Rough figures, taken from calculations and perturbed at random

Crystal; Space group; System; Functional; Remark; Result
bulk hexagonal BN; -; complex of C replacing a B atom and C substituting for N; approximate HSE06; -; transition level below conduction band (+1/0) 5.55 eV
monoclinic HfO2; P21/c; one N atom in an interstitial position with Ta on the Hf sublattice as its nearest neighbour; approximate HSE06; Ta_Hf–N_i can rearrange into a lower defect; E_C − ε(-3/-4) 0.16 eV